Within ML-r²SCAN, the Ir3Ta/Al2O3 interface, with 2 O/nm² at the interface (remark: a learned potential made the glass) is found to have a work of separation W_sep without relaxation of 2.4 J/m2.

glassy Ti0.71Ge0.29O2 was studied in ML-r2SCAN+rVV10 (remark: a learned potential made the glass), where its formation energy E_f equals -2.8 eV/atom.

Fm-3m CdO(100) on P63/mmc InGaO3(11-20) was studied in ML-r2SCAN+rVV10 with HSE06 band edges, where its valence band step from InGaO3 to CdO equals 0.5 eV.

Within ML-r²SCAN, WNb12Ta3V16O48 (#8) is found to have a formation energy per atom of -2.6 eV/atom.

The (0001) surface of Mg5Cu3 (P63/mcm) was studied in ML-r²SCAN, where its work function φ equals 3.6 eV.

The (112) surface of CaTl4Zn2 (I4/mmm) was studied in an ML model of the study of adsorption in HSE06+D4 (starting from r2SCAN's structures), where its O adsorption energy (HSE06+D4) equals -0.1 eV.

Hg4BeTe5 (#156) was studied in ML-HSE, where its estimated E_gap equals 0.4 eV.

Within ML-r²SCAN, La4Pr8Si9S36 (R3c) (temperature: 300) is found to have an isotopically pure average lattice thermal conductivity at room temperature (r2SCAN, BTE) of 0.7 W m⁻¹ K⁻¹.